At the ML-r2SCAN+rVV10 level, ML BiOCl on a Cd(0001) electrode shows an ideal work of separation (unrelaxed) of 0.31 J m⁻².
According to ML-r2SCAN+rVV10, monolayer MoSe2 on Cd(10-10) has an ideal work of separation (unrelaxed) of 0.43 J m⁻².
At the ML-r2SCAN+rVV10 level, monolayer WSSe (Se side down) on Rh(110) shows an ideal work of separation (unrelaxed) of 1.41 J m⁻².
According to ML-r2SCAN+rVV10, ML InSe on a Rh(110) electrode has an ideal work of separation (unrelaxed) of 1.97 J m⁻².